formula  space group  theory  remark  top optical phonon [cm⁻¹]
SrPt(BO3)2  R-3  ML-r²SCAN  without LO-TO splitting  1282
RbGaO2  I4/mmm  ML-r²SCAN  without LO-TO splitting  768
CuU2Te2O6F6  P-1  ML-r2SCAN+rVV10  without LO-TO splitting  852
Bi2AlO5  P-1  ML-r2SCAN+rVV10  without LO-TO splitting  753